Estimates, from a fitted model

Columns: ML-estimated average atomic volume [Å³]; ML-estimated thermal conductivity [W/mK]; ML-estimated bulk modulus [GPa]; ML-estimated shear modulus [GPa]
Co4OF6 (No. 137) is 11.33, 3.59, 109, 38.1
AlInO3 (R-3c) is 10.29, 11.5, 209, 106
Al2La5Co3 is 24.4, 1.42, 50, 19.2
B7P2H7N2ClF is 12.13, 3.35, 16.6, 11.0
BaNiSn is 27.8, 1.70, 43.9, 19.7
Rb2Cu2S3O12 is 14.02, 2.09, 33.5, 19.7
Zn4Cu7As is 13.06, 32.5, 112, 42.6
NaH9Ge2SN4O3 is 11.05, 1.82, 28.2, 13.8
Ce3Pb13Pd4 is 25.8, 13.1, 62, 22.1
Cs2KYbF6 is 20.3, 1.42, 36.1, 19.8
Mg2OsSe6 is 21.1, 2.23, 65, 30.0
PrInSn is 27.4, 10.2, 57, 31.3
H8Te2SeC3N4 is 13.65, 1.76, 12.0, 6.7
Fe2Se4BrO12 is 14.78, 2.62, 40.1, 21.0
BaHfVZn2N5 is 13.79, 2.58, 122, 63
MgSeO4 is 12.03, 5.2, 62, 45.6
In9Mn4Bi9 (No. 55) is 27.0, 6.2, 34.9, 13.4
InSn3H3O6 is 14.74, 1.43, 26.5, 16.4
YbTiTmO5 is 12.68, 2.71, 151, 73
Gd2Ba2TiSe7 is 27.8, 0.57, 47.7, 24.8
Ba4Yb2Ce3Ge3O19 is 15.36, 2.35, 103, 48.9
TaZn is 15.83, 26.5, 166, 93
Li0.09Ag0.91GaSe2 is 24.2, 0.75, 51, 17.1
AuTa3Ho6 is 25.4, 3.14, 71, 27.1